Values estimated by a neural network for known or invented materials

Compound & Symmetry & Method & Rigidity modulus [GPa] \\
\hline
RbNa2SmI6 & Aem2 & ML-r²SCAN+rVV10 & 6.2 \\
Ca2Mo3O8 & P-1 & ML-r²SCAN+U & 48.0 \\
La$_3$Au$_4$Pd$_4$ intermetallic & #71 & ML-r²SCAN+rVV10 & 24.8 \\
Y2W6Mn & P-3m1 & ML-r2SCAN & 71 \\
LaY2Ta4Cu2C9 & C2/m & ML-r2SCAN & 118 \\
AcCu$_2$Sb$_2$ (actinium copper antimonide) & #129 & ML-r2SCAN & 29.2 \\
C27H34As6RuSi3 & R3 & ML-r²SCAN+rVV10 & 5.4 \\
Sn$_3$VO$_5$ (tin vanadium oxide) & #1 & ML-r2SCAN & 24.9 \\
Na8Mn2Zn2AsN9 & P31m & ML-r2SCAN & 34.3 \\
Sm$_3$NSe$_3$ & #62 & ML-r2SCAN & 29.1 \\
PmZnCuAu & F-43m & ML-PBEsol & 14.6 \\
Sc$_2$Ta$_4$Fe$_3$H$_3$ (scandium tantalum iron hydride) & #164 & ML-r2SCAN & 61 \\